Estimates, from a fitted model

Columns: ML-estimated cell parameter c [Å]; ML-estimated volume per atom [Å³]; ML-estimated total thermal conductivity [W/mK]
Er0.098Pr0.882Sb0.81Te1.21 (P4/nmm, No. 129) 12.3 29.8 7.4
GaH4IRb2S4 (P4/nmm, No. 129) 7.4 23.6 0.76
BaY0.24Gd0.76Mn2O5 (P4/nmm, No. 129) 8.6 13.18 2.37
SmPt4Ge (P6/mmm) 5.0 17.72 11.2
AlFeTa (P63/mmc, No. 194) 6.1 14.31 8.1
Cu0.87InMn0.13Te2 (I-42d) 13.2 29.8 2.61
Cr2S6W (P42/mnm, No. 136) 10.2 17.81 12.5
As2FeHf (P4/nmm, No. 129) 8.3 16.67 4.89